formula & symmetry & case & theory & remark & result \\
\hline
Ba2ScPt4Ga3 & P-4m2 & - & ML-DFT (r2SCAN) & - & resistivity–mean free path product along the worst axis 42.8 ×10⁻¹⁶ Ω m² \\
CsIn(CO3)2 & R-3 & - & ML-DFT (r2SCAN) & - & predicted direct band gap 4.37 eV \\
CaLa6Ir6 & Immm & - & ML-DFT (r2SCAN) & - & solar absorptance of an opaque sample 45.4 % \\
Ga2SiSe & I-42d & Co-on-Ga substitution, in the growth that favours it most & ML-r2SCAN with HSE06 band edges & further charges may be stable & formation energy (charge +1, Fermi level at VBM) 2.44 eV \\
hexagonal MoTe2 (0001) with an orthorhombic Mo2C (111) overlayer & - & - & ML-r2SCAN+rVV10 & - & interface dipole Δ -0.22 eV \\
Tl3TcBr7 & Cc & - & ML-r2SCAN+rVV10 & - & mass per unit volume 6.02 g/cm^3 \\
BiVO2(SeO3)2 & P21/c & - & ML-r2SCAN shifted to the HSE06 gap & - & direct optical absorption onset E_onset at 10 μm⁻¹ 4.14 eV \\
Ba2Au2SnP & P-6m2 & - & ML-DFT (r2SCAN) & - & cohesive energy including spin-orbit coupling 3.87 eV per atom \\